Estimated by a model fitted to DFT

| crystal | symmetry | system | method | binding energy (positive if they attract) (Fermi level at the conduction band's bottom) [eV] |
|---|---|---|---|---|
| h-BN | P63/mmc | F on N's site next to interstitial Ni | surrogate HSE06 | 2.32 |